# Output of a DFT surrogate (not simulated directly)

Si2N2O(010) with a Pb(111) overlayer / ML-r²SCAN+rVV10 (remark: this method failed a lab check) / work of separation (WoS): 0.93 J/m^2
β-gallia-type Ga2O3(100) with a Sn(100) overlayer / ML-r²SCAN+rVV10 (remark: this method failed a lab check) / work of separation (WoS): 0.41 J/m^2